Calculated results with some random noise added

formula; symmetry; system; theory; (−/2−) double acceptor level above the valence band [eV]
wurtzite AlN; No. 186; C_N–Mg_Al complex; approximate HSE06 hybrid DFT; 2.15